Estimates, from a fitted model

# ML-estimated melting point [K]; ML-estimated volume per atom [Å³]; ML-estimated hardness [gigapascals]; ML-estimated shear modulus [gigapascals]
As2GaH2KO8 (C2/c) 940, 12.80, 3.3, 23.5
CrH8O4P2 560, 10.37, 1.9, 11.9
CaNi4Sc 1500, 14.71, 5.8, 54
Cu2W 1600, 13.04, 5.5, 87
AgRh 1500, 15.23, 1.3, 55
F6Se 150, 14.77, 0.9, 4.27
Be2Cl16Zr3 620, 26.6, 1.5, 7.6
Ge2Pd3Se2 930, 18.10, 3.1, 29.3
Cd3ClIS2 1000, 26.7, 0.9, 13.0
AlCuP2Se6 910, 22.8, 2.7, 15.8
F 78, 15.15, 0.52, 3.52
GaS3 850, 22.6, 2.1, 15.2
Ba3Mn7O10 1800, 13.93, 5.3, 48.3
IrSc3 (Pnma) 1700, 20.6, 4.2, 25.8
Ho3Se6Zr 1800, 23.4, 3.3, 38.0
Br6CeRb3 940, 40.4, 0.59, 6.5
Ag2CdF9V 660, 13.82, 1.7, 13.6
Ni3Ge4 1000, 14.13, 5.0, 60
HfAg2Cl6 760, 24.7, 0.69, 6.8
Al0.445Sn0.445B2 1500, 10.60, 15, 92
Cs3NaO2 780, 27.3, 1.2, 7.8
Cd4O9Ta2 1800, 12.81, 5.8, 49.3
EuInO3 2100, 13.53, 9, 66
Pd3Se2Sn2 990, 19.89, 2.5, 26.4
TlCrTe2 1100, 27.6, 1.4, 20.1
Ce2Pd3Si5 (Ibam) 1600, 17.65, 7.9, 61
AsBr3O 330, 28.3, 0.9, 5.9
Br5Cs3Mg 860, 38.9, 0.43, 6.7
CaFeGeO4 (Pnma) 1600, 12.71, 6.1, 44.7
Pm2S3 2000, 22.8, 3.4, 38.9
F3MoN 450, 14.66, 2.1, 10.6
Sn2Sr 1100, 32.0, 1.7, 21.3